Compound & Symmetry & Functional & Result \\
\hline
Ba2PtGa & P2_1/m, no. 11 & ML-r²SCAN & Drude plasma frequency 2.75 eV \\
YSn3/4H-SiC(000-1) metal-semiconductor junction & - & ML-r²SCAN & interface energy 1.24 J/m2 \\